Neural-network predictions for materials that may not exist

[ML-r2SCAN] Er2SiO4S (space group P-4m2): elastic shear modulus = 74 GPa
[ML-r2SCAN] SmBO3 (space group R-3c), temperature: 300: Tr(κL)/3 of the isotopically pure material at 300 K (BTE, r2SCAN functional) = 3.0 W m⁻¹ K⁻¹
[ML-HSEsol] Al2MgTe4 (space group I-4): electronic contribution to the dielectric constant = 6.3
[an ML model of a dielectric-dependent hybrid + SOC] BaZrO3/K0.5Ag0.5NbO3 heterostructure, (001) orientation, at the in-plane lattice constant of LaGa0.25Sc0.75O3 (remark: this method failed a lab check): CBO (K0.5Ag0.5NbO3 − BaZrO3) = -1.9 eV
[ML-r2SCAN] ZrBe4N4 (space group P1) (remark: without LO-TO splitting): highest phonon wavenumber at q = 0 (without LO–TO splitting) = 915 cm⁻¹
[ML-GW (G0W0@r²SCAN)] Zn5CdTl2O7 (space group Pmn2_1): estimated E_gap = 2.5 eV
[ML-HSE06] WMg2Li3O6 (space group C2/m): estimated E_gap = 1.7 eV
[ML-r2SCAN] W6Mo6VNbU3 (space group Amm2): plasma frequency ωp = 3.6 eV
[ML-r²SCAN+rVV10] Ca4Al6O13 (100)/SrF2 (110), coincidence cell 2 (remark: this method failed a lab check): W_sep = 1.1 J m-2
[ML-r²SCAN with HSE06's shift] a-Ti0.76Ta0.24O2.12 (remark: a learned potential made the glass; this method failed a lab check): estimated Tauc optical gap = 4.1 eV
[ML-r2SCAN] CuGeO3 (space group R-3), Cu and Ge on each other's sites, charge: 0: formation energy of a pair of neighbouring anti-site defects = 3.6 eV
[ML-r2SCAN] N-terminated diamond (110) covered by Ti2Ga: interface energy = 4.0 J m-2